# Output of a DFT surrogate for materials that may not exist (not simulated directly)

With ML-HSE, we obtain for amorphous Ta47Si27Y26 oxynitride with 40% N (remark: a learned potential made the glass) a predicted gap with tail states of 3.50 eV.
With ML-PBEsol + spin-orbit coupling, we obtain for orthorhombic Pd₂PtCu in Cmmm, no. 65 a resistivity at 300 K of 6.8 μΩ cm.
Calculations on rhombohedral NaIn₂VF₆ in R3̄m, no. 166 with ML-r2SCAN+U (remark: without LO-TO splitting) yield a highest zone-center phonon of 497 cm-1.
With ML-r2SCAN+U, we obtain for monoclinic Mn₂FeO₃(CoO₄) in Cm, no. 8 (remark: without LO-TO splitting) a highest zone-center phonon of 742 cm-1.
With ML-r²SCAN, we obtain for a neutral Zn vacancy defect in tetragonal ZnSiAs₂ in I4̄2d, no. 122 (Zn-rich) a formation energy of 2.48 eV.
With ML-r²SCAN, we obtain for monoclinic ZrSeS₂ in P2₁/m, no. 11 (remark: without LO-TO splitting) a highest zone-center phonon of 498 cm-1.
Calculations on the (0001) surface of BaC6F in P63/mmc with ML-r²SCAN yield a work function of 2.62 eV.
With ML-r²SCAN, we obtain for monoclinic CaLu₂HfSe₆ in C2/m, no. 12 a hole mass of 0.56 m_e.
With ML-r2SCAN+rVV10, we obtain for tetragonal Na₃PO₄ in I4̄2m, no. 121 a formation energy of -2.37 eV/atom.
Calculations on amorphous Sr₀.₅₈Si₀.₄₂O₁.₄₂ with ML-r²SCAN (remark: a learned potential made the glass) yield a formation energy of -3.17 eV/atom.
With ML-r²SCAN, we obtain for tetragonal Hf₁₁In₁₃CuPd in I4₁/a, no. 88 a shear modulus of 49 GPa.
With ML-r2SCAN and r2SCAN+rVV10, we obtain for cubic Cu₂ZnSiTe₄ in P2₁3, no. 198 an electronic permittivity of 11.6.
Calculations on Sr2BaTeO6 in C2/m with ML-r2SCAN+U and HSE06 yield an electronic permittivity of 3.37.
With ML-r2SCAN+rVV10, we obtain for amorphous Zr₀.₄₁Al₀.₃₉Si₀.₂O₁.₈ (remark: a learned potential made the glass) a Young's modulus of 123 GPa.
Calculations on amorphous Al₀.₈₄Mg₀.₁₁Hf₀.₀₅O₁.₄₇ with ML-r2SCAN+rVV10 (remark: a learned potential made the glass) yield a Young's modulus of 155 GPa.
Calculations on hexagonal BaAgP (101̄0) contacted by cubic CoSi₂ (111) with ML-r2SCAN+rVV10 with HSE06 band edges (remark: this method failed a lab check) yield an electron barrier of 0.74 eV.